Surrogate-model predictions

* Fddd TiSi2(001) on P4/mmm MnPt(001): ML-estimated r2SCAN+rVV10 work of separation 3.59 J/m^2
* tetragonal TaRu(101) with a cubic Rh(100) overlayer: ML-estimated r2SCAN+rVV10 work of separation 5.61 J/m^2
* orthorhombic Zr3AlN(021) with a cubic LuIr2(111) overlayer: ML-estimated r2SCAN+rVV10 work of separation 4.92 J/m^2
* monoclinic Zn2V2O7(110) with an orthorhombic Ru2Si(001) overlayer: ML-estimated r2SCAN+rVV10 (remark: this method failed a lab check: work of separation) work of separation 1.34 J/m^2
* InSe(0001) (P6_3/mmc) with an orthorhombic Nb2C(011) overlayer: ML-estimated r2SCAN+rVV10 (remark: this method failed a lab check: work of separation) work of separation 1.36 J/m^2
* cubic MgPd(100) with a tetragonal TiAl(110) overlayer: ML-estimated r2SCAN+rVV10 work of separation 3.5 J/m^2
* cubic ZrO2(110) with a tetragonal OsAl2(101) overlayer: ML-estimated r2SCAN+rVV10 work of separation 2.11 J/m^2
* cubic MgPd(110) with a monoclinic Ta2Te3(20-1) overlayer: ML-estimated r2SCAN+rVV10 work of separation 1.02 J/m^2
* hexagonal Mg(10-10) with a monoclinic NbAs2(001) overlayer: ML-estimated r2SCAN+rVV10 work of separation 2.28 J/m^2
* cubic Cr(100) with a cubic LaSe(100) overlayer: ML-estimated r2SCAN+rVV10 work of separation 1.24 J/m^2
* cubic SrTiO3(110) with a cubic Pd3Sn(100) overlayer: ML-estimated r2SCAN+rVV10 (remark: this method failed a lab check: work of separation) work of separation 1.15 J/m^2
* cubic Cs2GeF6(111) with a trigonal MgCl2(0001) overlayer: ML-estimated r2SCAN+rVV10 work of separation 0.18 J/m^2
* hexagonal Hf5Al3N(0001) with a cubic YbPd(111) overlayer: ML-estimated r2SCAN+rVV10 work of separation 3.88 J/m^2
* trigonal Ti6O(0001) with an orthorhombic CuSe2(101) overlayer: ML-estimated r2SCAN+rVV10 work of separation 4.16 J/m^2
* Fm-3m Ir(111) on I-43d Y2C3(110): ML-estimated r2SCAN+rVV10 work of separation 3.5 J/m^2
* cubic Ge(100) with a tetragonal Ta2Ni(101) overlayer: ML-estimated r2SCAN+rVV10 (remark: this method failed a lab check: work of separation) work of separation 3.49 J/m^2
* tetragonal CaGeN2(001) with a rhombohedral CaCN2(01-12) overlayer: ML-estimated r2SCAN+rVV10 work of separation 1.06 J/m^2
* Pd(111) on a Ti2N(101) substrate: ML-estimated r2SCAN+rVV10 (remark: this method has passed no lab check, and failed one on pairs that react) work of separation 4.1 J/m^2
* cubic LiZn(110) with a cubic TmTl(110) overlayer: ML-estimated r2SCAN+rVV10 work of separation 1.72 J/m^2
* Immm Nb3B4(001) on P42/mnm MgSb2O6(100): ML-estimated r2SCAN+rVV10 (remark: this method failed a lab check: work of separation) work of separation 3.82 J/m^2
* Ir(001) on a WO3(−101) substrate: ML-estimated r2SCAN+rVV10 (remark: this method failed a lab check: a work of adhesion's change between two substrates) work of separation 0.82 J/m^2
* hexagonal Ru7B3(10-10) with a monoclinic NbSb2(10-1) overlayer: ML-estimated r2SCAN+rVV10 work of separation 2.76 J/m^2
* hexagonal La(0001) with a cubic Mo(100) overlayer: ML-estimated r2SCAN+rVV10 work of separation 3.28 J/m^2
* P4/mmm TaRu(110) on P6/mmm SrAg5(10-10): ML-estimated r2SCAN+rVV10 work of separation 2.64 J/m^2